Properties predicted by machine learning for real and hypothetical materials (not simulated directly).

potassium zirconium oxide (K2Zr6O13) [No. 12], (100) face, from the bulk band edges by ML-r²SCAN → ionization potential 5.48 eV
Cs2AgVTeS3 [No. 9], (101) face by ML-r²SCAN → ionization potential 4.34 eV